Within ML-r2SCAN, quasi-harmonic to first order, Cd2Cu3PdO6 (P1) is found to have a mean linear thermal expansion coefficient at room temperature from r2SCAN of 6.6 ppm/K. O5 V2 (No. 15) was studied in ML-r2SCAN, where its orientation-averaged linear expansion coefficient α(300 K) equals 8.6 ppm/K. Mg3 O6 Se1 (No. 14) was studied in ML-r2SCAN, where its orientation-averaged linear expansion coefficient α(300 K) equals 9.7 ppm/K. Ge2 O6 Ta1 (No. 7) was studied in ML-r2SCAN, where its orientation-averaged linear expansion coefficient α(300 K) equals 3.6 ppm/K. Ca2 Fe1 H6 (No. 225) was studied in ML-r2SCAN, quasi-harmonic to first order, where its mean linear thermal expansion coefficient at room temperature from r2SCAN equals 16.5 ppm/K. Within ML-r2SCAN, quasi-harmonic to first order, C1 K1 O3 Rb1 (No. 15) is found to have a mean linear thermal expansion coefficient at room temperature from r2SCAN of 27.2 ppm/K. Within ML-r2SCAN, quasi-harmonic to first order, Co7Pt2 (Cmcm) is found to have a mean linear thermal expansion coefficient at room temperature from r2SCAN of 11.8 ppm/K. CaLaCo4P4 (P4/mmm) was studied in ML-r2SCAN, quasi-harmonic to first order, where its mean linear thermal expansion coefficient at room temperature from r2SCAN equals 11.0 ppm/K. Within ML-r2SCAN, quasi-harmonic to first order, Y7HfO4P4 (P4/mmm) is found to have a mean linear thermal expansion coefficient at room temperature from r2SCAN of 9.1 ppm/K. Within ML-r2SCAN, Al2 C1 Nb3 (No. 213) is found to have an orientation-averaged linear expansion coefficient α(300 K) of 6.4 ppm/K. RhZn (Pnma) was studied in ML-r2SCAN, quasi-harmonic to first order, where its mean linear thermal expansion coefficient at room temperature from r2SCAN equals 11.3 ppm/K. Within ML-r2SCAN, quasi-harmonic to first order, Ca2 Hf1 O4 (No. 55) is found to have a mean linear thermal expansion coefficient at room temperature from r2SCAN of 10.0 ppm/K. ordered BeTe0.5S0.5 (No. 148) was studied in ML-r2SCAN+rVV10, where its orientation-averaged linear expansion coefficient α(300 K) equals 7.8 ppm/K. Within ML-r2SCAN+rVV10, quasi-harmonic to first order, CsAsS3 (C2/m) is found to have a mean linear thermal expansion coefficient at room temperature from r2SCAN of 34.5 ppm/K. Within ML-r2SCAN, quasi-harmonic to first order, Tb4Hf3ThSn3O20 (Cc) is found to have a mean linear thermal expansion coefficient at room temperature from r2SCAN of 7.2 ppm/K. Within ML-r2SCAN, quasi-harmonic to first order, Ru2In2Ga (I41/acd) is found to have a mean linear thermal expansion coefficient at room temperature from r2SCAN of 10.0 ppm/K. Fe1 O4 Pa1 (No. 12) was studied in ML-r2SCAN+U, where its orientation-averaged linear expansion coefficient α(300 K) equals 6.6 ppm/K. LaHfSbO5 (P-4) was studied in ML-r2SCAN, where its orientation-averaged linear expansion coefficient α(300 K) equals 6.4 ppm/K. Within ML-r2SCAN, WMnPt2 (P4/mmm) is found to have an orientation-averaged linear expansion coefficient α(300 K) of 8.5 ppm/K. Be2 O4 Si1 (No. 31) was studied in ML-r2SCAN, quasi-harmonic to first order, where its mean linear thermal expansion coefficient at room temperature from r2SCAN equals 4.6 ppm/K. Within ML-r2SCAN+rVV10, Ag2 Cd1 Se4 Sn1 (No. 121) is found to have an orientation-averaged linear expansion coefficient α(300 K) of 3.9 ppm/K. Within ML-r2SCAN, quasi-harmonic to first order, La2MgP (Cmcm) is found to have a mean linear thermal expansion coefficient at room temperature from r2SCAN of 11.6 ppm/K. Co2 Mg1 Si4 Y5 (No. 139) was studied in ML-r2SCAN, quasi-harmonic to first order, where its mean linear thermal expansion coefficient at room temperature from r2SCAN equals 10.4 ppm/K. Ni1 Te1 (No. 225) was studied in ML-r2SCAN, quasi-harmonic to first order, where its mean linear thermal expansion coefficient at room temperature from r2SCAN equals 15.1 ppm/K. Sr3PtTe4 (P21/m) was studied in ML-r2SCAN, quasi-harmonic to first order, where its mean linear thermal expansion coefficient at room temperature from r2SCAN equals 15.5 ppm/K. Be1 Cr1 Mn1 Ni2 Zn2 (No. 71) was studied in ML-r2SCAN, quasi-harmonic to first order, where its mean linear thermal expansion coefficient at room temperature from r2SCAN equals 13.3 ppm/K. Within ML-r2SCAN, quasi-harmonic to first order, C15H21NO3 (No. 4) is found to have a mean linear thermal expansion coefficient at room temperature from r2SCAN of 24.6 ppm/K. Within ML-r2SCAN, quasi-harmonic to first order, Ir1 O6 Os1 Ti1 (No. 147) is found to have a mean linear thermal expansion coefficient at room temperature from r2SCAN of 4.9 ppm/K. Within ML-r2SCAN, quasi-harmonic to first order, B2 C2 Er1 (No. 127) is found to have a mean linear thermal expansion coefficient at room temperature from r2SCAN of 6.3 ppm/K. SnPd2Tl (Fm-3m) was studied in ML-r2SCAN, quasi-harmonic to first order, where its mean linear thermal expansion coefficient at room temperature from r2SCAN equals 24.0 ppm/K. Within ML-r2SCAN+rVV10, Ge1 Se1 (No. 225) is found to have an orientation-averaged linear expansion coefficient α(300 K) of 21.7 ppm/K. Within ML-r2SCAN, quasi-harmonic to first order, Ru3 Y2 Zr1 (No. 164) is found to have a mean linear thermal expansion coefficient at room temperature from r2SCAN of 8.0 ppm/K.